ML estimates:

Formula; Symmetry; Method; Result
MoBaO4; P21/c; ML-r2SCANh; high-frequency dielectric constant ε_∞ 3.2
Na4SrPr2Si4Sn2S18; C2/c; ML-r2SCAN meta-GGA; high-frequency dielectric constant ε_∞ (r2SCAN) 4.9
Ba4Te2SeS; Pbcm; ML-HSE06 hybrid DFT; high-frequency dielectric constant ε_∞ 5.0
WGdRaKO6; F-43m; ML-r2SCAN and HSE06; high-frequency dielectric constant ε_∞ 4.2
ScAlTeO6; P312; ML-r2SCAN meta-GGA; high-frequency dielectric constant ε_∞ 3.8
CsCdAl2As3; Ama2; ML-HSEsol; high-frequency dielectric constant ε_∞ 8
SnCuGd3S7; P63; ML-HSE06 hybrid DFT; high-frequency dielectric constant ε_∞ 6.6
BiAg5S4; Pmmn; ML-r2SCAN meta-GGA; high-frequency dielectric constant ε_∞ (r2SCAN) 10
Pd4Gd3TbNa4O12; R3m; ML-HSE06 hybrid DFT; high-frequency dielectric constant ε_∞ 4.5
Sr4GeTe2; Cc; ML-HSE06 hybrid DFT; high-frequency dielectric constant ε_∞ 8
Yb2O3; C2/m; ML-r2SCAN meta-GGA; high-frequency dielectric constant ε_∞ 4.6
Mg2TiO4; P4122; ML-HSE06 hybrid DFT; high-frequency dielectric constant ε_∞ 3.6
BaCaZnF6; Imma; ML-r2SCAN meta-GGA; high-frequency dielectric constant ε_∞ 2.3
Zn2In2NbN5; R-3m; ML-HSE06 hybrid DFT; high-frequency dielectric constant ε_∞ 8
Mg6Se2N6ClF; Fm-3m; ML-r2SCAN meta-GGA; high-frequency dielectric constant ε_∞ 4.5
PtSrTeO6; P312; ML-r2SCAN meta-GGA; high-frequency dielectric constant ε_∞ 4.0
GaAlTe3; Cmc21; ML-r2SCAN and r2SCAN+rVV10; high-frequency dielectric constant ε_∞ 9
ZnNaP; P63/mmc; ML-r2SCAN meta-GGA; high-frequency dielectric constant ε_∞ 7.9
Sn4YNa4Se12; P-1; ML-HSE06 hybrid DFT; high-frequency dielectric constant ε_∞ 6.1
NaUTaO6; Pnma; ML-HSE06 hybrid DFT; high-frequency dielectric constant ε_∞ 4.0
In4CdMgS12; P1; ML-HSE06 hybrid DFT; high-frequency dielectric constant ε_∞ 5.7
BiAg2O4; C2/c; ML-r2SCANh; high-frequency dielectric constant ε_∞ 10
ScCuAs2S6; P-31c; ML-r2SCAN and r2SCAN+rVV10; high-frequency dielectric constant ε_∞ 7.5
Sr5Sb3F; I4/mcm; ML-r2SCAN and r2SCAN+rVV10; high-frequency dielectric constant ε_∞ 8
Cs11Sb3O13; P-1; ML-HSE06 hybrid DFT; high-frequency dielectric constant ε_∞ 2.9
YGeF5; P1; ML-HSE06 hybrid DFT; high-frequency dielectric constant ε_∞ 2.4
TaZrGaO6; P42nm; ML-HSE06, on the structure from r2SCAN; HSE06 electronic dielectric constant 4.5
TiNaCsSe3; Cmcm; ML-r2SCAN meta-GGA; high-frequency dielectric constant ε_∞ 5.6
Pd3ZrFr4I4O24; P312; ML-r2SCAN meta-GGA; high-frequency dielectric constant ε_∞ 3.7
CdHgAsCl; Pmma; ML-HSE06 hybrid DFT; high-frequency dielectric constant ε_∞ 5.6
SnRaO3; P212121; ML-HSE06 hybrid DFT; high-frequency dielectric constant ε_∞ 3.5
Ni7Sr9O21; R-3c; ML-HSE06 hybrid DFT; high-frequency dielectric constant ε_∞ 4.7